AuCsS (Cmcm, #63) / ML-HSE06 / ε∞: 4.09
CuGaO8RbSb2 (P42/m, #84) / ML-r2SCANh / ε∞: 3.70
Cd2Cl2CoO6Sn2 (Pnnm, #58) / ML-HSE06 / ε∞: 3.67
CsF10Sc4 (P-1, #2) / ML-HSE06 / ε∞: 3.25
BCu2GdNd2O10Sr2 (P4bm, #100) / ML-HSE06 / ε∞: 4.25
BaPt2S4 (P21/m, #11) / ML-r²SCAN / r2SCAN electronic dielectric constant: 7.95
O4SbY (C2/c, #15) / ML-r²SCAN / ε∞: 4.05
Cu2GdO4 (C2/c, #15) / ML-r²SCAN / ε∞: 7.72
Bi3F10 (P1, #1) / ML-r²SCAN / r2SCAN electronic dielectric constant: 3.40
ZnRhF6 (P-31c) / ML-HSE06 / ε∞: 2.86
HPbSe (P21/c, #14) / ML-HSE06 / ε∞: 9.0
NbO4V (P21/c, #14) / ML-HSE06 / ε∞: 5.83